A fitted model's guesses for known or invented materials (not simulated directly):

Within ML-r2SCAN+rVV10, amorphous In25Te60S15 (remark: a learned potential made the glass) is found to have a Young's modulus of 24.3 GPa.
Within ML-r2SCAN+rVV10, amorphous As2Te53Se45 (remark: a learned potential made the glass) is found to have a Young's modulus of 16.6 GPa.
Within ML-r2SCAN+rVV10, glassy P2O5-La2O3-Al2O3 (molar ratio 51:32:17) (remark: a learned potential made the glass) is found to have a Young's modulus of 63 GPa.
glassy TiO2-Al2O3 (molar ratio 83.7:16.3) was studied in ML-r2SCAN+rVV10 (remark: a learned potential made the glass), where its Young's modulus equals 135 GPa.